These calculated values have been blurred a little, so none is exact.

Our approximate DFT-HSE06 estimate of the migration barrier (in all three dimensions) for interstitial N diffusion in zinc-blende AlAs (No. 216, q = 0, unpaired electrons: 1) is 1.8 eV.
In approximate HSE06 + SOC, the electron barrier from the first layer into the second associated with the interface of Hg0.5625Cd0.4375S with Hg0.25Mg0.75Se, pseudomorphic on InP(001) is about 1.08 eV.
Entry for the Mg–Sr complex (Mg_{Zr}–Sr_{Zr}) in monoclinic ZrO2 (remark: the host may rearrange around Mg_Zr–Sr_Zr(0); the host may rearrange around Sr_Zr(0)): approximate DFT-HSE06 binding energy (positive if they attract) (between neutral defects) = about 0.94 eV.
Note that the approximate DFT-HSE06 segregation energy (from the interior of Si) for Bi_Ge or Bi_Si at the Ge/Si(001) interface (sheet concentration of 1.69×10¹⁴ atoms/cm²) is about 0.00 eV.
With exchange and correlation described by approximate DFT-r2SCAN, the transition level above valence band (0/-1) for Mg on Hf's site next to Y on Hf's site in monoclinic HfO2 (P21/c) is about -0.12 eV.
In this work, the binding energy (positive if they attract) (Ge_Si(0) + v_Si(+2) → Ge_Si–v_Si(+2)) for a Ge-vacancy complex (Ge_{Si}–Vac_{Si}) in diamond cubic Si (No. 227) at the approximate DFT-HSE06 level is about 0.56 eV.
For the Al–As complex (Al_{Si}–As_{Si}) in alpha-quartz SiO2, we find the approximate DFT-HSE06 metastable transition level above valence band (-1/-2) to be about 5.5 eV.
Estimated metastable transition level below conduction band (+1/0) for the P–P complex (P_{Si}–P_{Si}) in zircon-type HfSiO4 (approximate DFT-HSE06): 2.9 eV.
